Calculated results with some random noise added

compound & system & theory & remark & binding energy ($\mathrm{Si_{Hf}}$ (q = -2) + $\mathrm{Ti_{Hf}}$ (q = -2) -> ($\mathrm{Si_{Hf}}$-$\mathrm{Ti_{Hf}}$) (q = -4), > 0 is attractive) [eV] \\
\hline
baddeleyite-type hafnium oxide & silicon–titanium complex ($\mathrm{Si_{Hf}}$–$\mathrm{Ti_{Hf}}$) & approximate HSE & Si_Hf–Ti_Hf(-4) may not be converged; some electrons of Si_Hf(-2) may be the host's own & -0.61 \\